ML-r2SCAN shifted to the HSE06 gap predicts that LuMoSbO6 in P-31c has a lowest photon energy with direct absorption coefficient α<sub>dir</sub> ≥ 1 μm⁻¹ of 2.00 eV.